Rough figures, taken from calculations and perturbed at random.

With approximate r2SCAN, the upper limit on E_mig for 3D diffusion for vacancy-assisted diffusion of substitutional F on O sites in monoclinic hafnia (No. 14, q=+1) is about 3.70 eV.
The approximate r2SCAN with HSE06 band edges number for the n-type SBH of TiN on a H-terminated diamond(110) substrate (remark: this method failed its lab check) is about 4.38 eV.
Note on Bi in hcp Co at 600 K: grain boundary segregation free energy with approximate r2SCAN is about -0.52 eV.
Method: approximate r2SCAN; property: energy to transfer the dopant from the GaAs interior to the interface; structure: Se in place of As at the interface of In0.25Ga0.75As on GaAs(001) (1.56×10¹⁴ per cm²); value: -0.13 eV.
The approximate HSE06 number for the energy barrier for migration within the (0 0 1) plane of Ni diffusing interstitially in rhombohedral yttrium oxyfluoride (No. 166, q=0) is 1.0 eV.
The approximate HSE06 number for the energy change on moving the impurity from bulk silicon to the interface of interstitial O at the Si/Si0.75Ge0.25(001) interface (areal density 1.66 × 10¹⁴ cm⁻²) (remark: the alloy is an ordered stand-in; a nearly equal site gives another shift) is about -0.04 eV.
Approximate HSE06+SOC valence-band edge of GaAs0.1875P0.8125 above that of AlP for GaAsP (81.25% P)/AlP grown on AlP(001): 0.87 eV.
The work of separation W_sep that approximate r2SCAN+rVV10 assigns to the rock salt-structured MgO(001)–Bi(0001) interface (remark: this method failed a lab check: a work of adhesion's change between two substrates) is 0.60 J m⁻².
The predicted work per unit area to separate the interface without relaxation for a crystalline TiN/ZrO2 stack (remark: a learned potential made the glass), using approximate r2SCAN, is about 1.64 J m⁻².
For reference, the approximate r2SCAN diffusion activation energy Q for Ta migration by the vacancy mechanism in Ru (P63/mmc, hcp, on Ru's site, paired with a vacancy of Ru) is 4.85 eV.
